* Zr4P4Ir3Pd (space group P-62m, No. 189): ML-r²SCAN+rVV10 states at Fermi level 0.422 per eV per atom